Fm-3m BaF2(111) on Fd-3m Ge(110), fit 2 by ML-r²SCAN+rVV10 with HSE06 band edges -> ΔEv (BaF2 relative to Ge) -5.85 eV
amorphous Ge47Se53 by an ML model of a learned potential -> density 4.60 g/cm^3
Rb3SrNi11P9Br6 (P-1) by ML-HSE -> estimated bandgap 0.07 eV
MgSe (magnesium selenide) (Fm-3m), migration of the selenium interstitial, path: the easiest by ML-r²SCAN on a learned potential's paths -> E_mig 0.15 eV
Bi on CdSe(0001) by ML-r²SCAN -> interface energy 0.41 J m⁻²
tungsten aluminum carbide (W4AlC3) (P6_3/mmc), V_Al⁰ center, Al-rich by ML-r²SCAN -> E_f 1.10 eV
Pd2AuBe (Cmcm) by ML-r²SCAN -> heat of formation -0.37 eV/atom
Sr2AlTiS5 (Cmc21) by ML-r²SCAN -> effective hole mass 11.9 m0